Estimated by a model fitted to DFT

Q: What does surrogate r2SCAN give for Fe in interstitial configuration in charge state +2 in monoclinic HfO2?
A: The kinetic barrier to long-range diffusion is 3.34 eV.